Estimated by a model fitted to DFT

{"formula": "β-N4Si3", "sg": "P63/m", "case": "Al-O pair (Al_Si–O_i)", "xc": "surrogate HSE06", "remark": "shallow levels aren't counted", "(-/3-) CTL below the CBM [eV]": 2.71}
{"formula": "cubic SZn", "sg": "F-43m", "case": "migration of the Co interstitial, zinc-blende, neutral charge state", "xc": "ML-HSE06", "migration barrier [eV]": 0.46}
{"formula": "InP", "case": "Hf-Re pair (Hf_In–Re_In)", "xc": "surrogate HSE06", "binding energy ((Hf_In–Re_In)^{+} from Hf_In^{+} + Re_In^{0}, positive = bound) [eV]": 0.09}
{"formula": "AsGa", "case": "Mn-Mo pair (Mn_Ga–Mo_Ga)", "xc": "ML-estimated HSE06", "remark": "shallow levels aren't counted", "(0/-) CTL below the CBM [eV]": 0.45}
{"formula": "monoclinic O2Zr", "case": "C-H pair (C_Zr–H_i)", "xc": "ML-estimated HSE06", "remark": "shallow levels aren't counted", "(-/3-) CTL below the CBM [eV]": 0.65}
{"formula": "LiTaO3", "sg": "R3c", "case": "As migration by the interstitial mechanism, rhombohedral, charge +1", "xc": "ML-predicted r2SCAN", "migration barrier [eV]": 1.02}
{"formula": "rhombohedral AlLaO3", "case": "vacancy-Mn pair (v_La–Mn_i)", "xc": "ML-HSE06", "remark": "shallow levels aren't counted", "(-/2-) CTL above the VBM [eV]": 3.54}
{"formula": "2H-Se2W", "case": "C-Ti pair (C_Se–Ti_W)", "xc": "ML-HSE06", "binding energy ((C_Se–Ti_W)^{2-} from C_Se^{-} + Ti_W^{-}, positive = bound) [eV]": -0.13}
{"formula": "HfZrO4", "sg": "Pc", "case": "Be on Zr's site next to Re on Hf's site, an ordered alloy", "xc": "ML-predicted HSE06", "binding energy (neutral pair from neutral constituents, positive = bound) [eV]": 4.92}
{"formula": "monoclinic Ga2O3", "case": "Te-H pair (Te_O–H_i)", "xc": "surrogate HSE06", "binding energy ((Te_O–H_i)^{+} from Te_O^{0} + H_i^{+}, positive = bound) [eV]": 0.13}
{"formula": "cubic AsB", "sg": "F-43m", "case": "vacancy-assisted diffusion of substitutional Hf on B sites, zinc-blende, neutral charge state", "xc": "surrogate r2SCAN", "migration barrier [eV]": 3.96}
{"formula": "HfO2", "sg": "Pca21", "case": "Ta on Hf's site next to Ti on Hf's site", "xc": "surrogate HSE06", "remark": "shallow levels aren't counted", "(-/2-) CTL above the VBM [eV]": 5.21}
{"formula": "cubic O3Y2", "case": "N substitutional on O complexed with vanadium at an interstitial site", "xc": "estimated HSE06", "remark": "shallow levels aren't counted", "(5+/3+) CTL above the VBM [eV]": 0.87}
{"formula": "rutile O2Ti", "case": "Co-Cr pair (Co_i–Cr_i)", "xc": "ML-estimated HSE06", "binding energy ((Co_i–Cr_i)^{6+} from Co_i^{3+} + Cr_i^{3+}, positive = bound) [eV]": -0.24}
{"formula": "alpha-Al2O3", "case": "Be-Cl pair (Be_Al–Cl_O)", "xc": "ML-HSE06", "binding energy (EF at the CBM, positive = bound) [eV]": 0.9}
{"formula": "cubic GeSi", "sg": "F-43m", "case": "migration of the Co interstitial, ordered zinc-blende, neutral charge state", "xc": "estimated r2SCAN", "migration barrier [eV]": 0.42}
{"formula": "4H-CSi", "case": "Lu-C pair (Lu_C–C_i)", "xc": "estimated HSE06", "remark": "shallow levels aren't counted", "(2+/+) CTL above the VBM [eV]": 1.32}
{"formula": "monoclinic GaInO4Zn", "sg": "P2/m", "case": "La-Ta pair (La_In–Ta_Zn), ordered alloy structure", "xc": "ML-estimated HSE06", "binding energy (EF at the VBM, positive = bound) [eV]": -0.01}
{"formula": "CuAu-I ordered As2GaIn", "case": "Nb-Mn pair (Nb_Ga–Mn_i), ordered alloy structure", "xc": "surrogate HSE06", "binding energy ((Nb_Ga–Mn_i)^{2+} from Nb_Ga^{0} + Mn_i^{2+}, positive = bound) [eV]": 0.43}
{"formula": "low quartz (O2Si)", "case": "Be-K pair (Be_Si–K_i)", "xc": "ML-HSE06", "binding energy ((Be_Si–K_i)^{0} from Be_Si^{-} + K_i^{+}, positive = bound) [eV]": 1.9}
{"formula": "wurtzite ZnO", "sg": "P63mc", "case": "Cu on Zn's site next to interstitial K", "xc": "ML-estimated HSE06", "binding energy (EF at the CBM, positive = bound) [eV]": 0.87}
{"formula": "cubic O3Sc2", "case": "Cl-Mn pair (Cl_i–Mn_i)", "xc": "ML-predicted HSE06", "binding energy ((Cl_i–Mn_i)^{2+} from Cl_i^{+} + Mn_i^{+}, positive = bound) [eV]": 0.52}
{"formula": "BeO", "sg": "P63mc", "case": "As migration by the vacancy mechanism, wurtzite, on O's site, paired with a vacancy of O, charge +1", "xc": "ML-estimated HSE06", "migration barrier [eV]": 3.19}
{"formula": "GaN", "case": "Mn-P pair (Mn_Ga–P_Ga)", "xc": "ML-estimated HSE06", "binding energy (EF at the CBM, positive = bound) [eV]": 0.79}